Task: estimate the ML-DFT-HSE06 result for Li2Ca4MgAl2H18 [P21/c, #14].
Answer: estimated band gap 4.06 eV

Q: What does ML-DFT-r2SCAN give for Zn26Si [Im-3m]?
A: The enthalpy of formation is 0.07 eV atom⁻¹.

Task: estimate the ML-DFT-r2SCAN result for the ordered Ba1.5Ca0.5Ge(110) surface [Ibam, #72] (from the bulk band edges).
Answer: ionisation energy 2.05 eV

Q: What does ML-r2SCAN+rVV10 give for CaEu3B3Pt4 [Imm2] (remark: without LO-TO splitting)?
A: The highest optical phonon frequency at Γ is 760 1/cm.